# ML estimates for real and hypothetical materials

| formula | space group | functional | result |
|---|---|---|---|
| SrLa<sub>19</sub>Ta<sub>3</sub>O<sub>38</sub> | #51 | ML-r2SCAN | vibrational free energy at 1000 K -286 meV atom⁻¹ |
| TiVCo | #38 | ML-r2SCAN | spin polarisation at the Fermi level 5 % |
| Sc<sub>3</sub>AlCu<sub>2</sub>AgIr<sub>2</sub> | #143 | ML-r2SCAN | wavelength at the reflectance minimum 515 nm |
| LaGePdGa2 | P21/m | ML-r2SCAN | hyperbolic spectral bandwidth Δ(ħω) 0.000 eV |